## MgIn3Nb4O12 (0001) surface (R-3m, rhombohedral)
ML-r2SCAN+U results
surface energy: 0.50 J/m²

## RbIn6C2N9 (01-13) surface (P-3m1, trigonal)
ML-r2SCAN meta-GGA results
surface energy: 0.69 J/m²

## Li2Sn2S5 (0 1 0) surface (C2/c, monoclinic)
ML-r2SCAN+rVV10 results
surface energy: 0.50 J/m²

## Ag2MgP2S6 (C2/c), (110) surface
ML-r2SCAN+rVV10 results
surface energy: 0.40 J/m²

## La2Cu(SeO3)4 (1 0 -3) surface (P21/c, monoclinic)
ML-r2SCAN meta-GGA results
surface energy: 0.44 J/m²

## Hf2FeAl3 (10-13) surface (P63/mmc, hexagonal)
ML-r2SCAN meta-GGA results
surface energy: 2.02 J/m²

## Li4RuIrO6 (0 0 1) surface (C2, monoclinic)
ML-r2SCAN meta-GGA results
surface energy: 0.96 J/m²

## MgSbPd3Pt3 (1 1 0) surface (I-4m2, tetragonal)
ML-r2SCAN meta-GGA results
surface energy: 1.47 J/m²

## Ba8Po3Ta4O24 (I4/mmm), (110) surface
ML-r2SCAN meta-GGA results
surface energy: 0.87 J/m²

## LuAu2ScSe4 (P21/c), (100) surface
ML-r2SCAN+rVV10 results
surface energy: 0.43 J/m²

## NaCa4La2AgO8 (12-30) surface (P63, hexagonal)
ML-r2SCAN meta-GGA results
surface energy: 0.90 J/m²

## MgSn (Fd-3m), (111) surface
ML-r2SCAN meta-GGA results
surface energy: 0.42 J/m²